Surrogate-model predictions

- Ag(001)/Si2N2O(010) interface: ML-estimated r²SCAN+rVV10 (remark: this method failed its lab check) work of separation (WoS) 1.21 J m⁻²